# Estimates from a network trained on simulations for real and hypothetical materials (not first-principles results)

- BaNi2Sn2 [P21/m]: ML-DFT (r2SCAN) unscreened plasma energy of the conduction electrons 3.7 eV
- IrCa2Si [R3m, no. 160]: ML-DFT (r2SCAN) unscreened plasma energy of the conduction electrons 4.5 eV
- Ag4Si4Ga [I4/mmm, no. 139]: ML-DFT (r2SCAN) unscreened plasma energy of the conduction electrons 5.7 eV
- InCu2La3 [P4/mmm, no. 123]: ML-DFT (r2SCAN) unscreened plasma energy of the conduction electrons 4.0 eV